Output of a DFT surrogate for real and hypothetical materials (not simulated directly):

glassy As26S33Se41 was studied in ML-r2SCAN+rVV10 (remark: a learned potential made the glass), where its formation energy equals 0.01 eV atom⁻¹. glassy Te0.7Ge0.2Sb0.1 was studied in ML-r2SCAN+rVV10 (remark: a learned potential made the glass), where its formation energy equals 0.06 eV atom⁻¹. Within ML-r2SCAN+rVV10, glassy Ti0.57Al0.26Nb0.17O1.955 (remark: a learned potential made the glass) is found to have a formation energy of -3.19 eV atom⁻¹. Within ML-r2SCAN, a-Co31W69 (remark: a learned potential made the glass) is found to have a formation energy of 0.34 eV atom⁻¹.